At the ML-r2SCAN+rVV10 level, C12H15BrN2OS [P-1] shows an energy distance from the lowest conduction band to the next of 0.05 eV.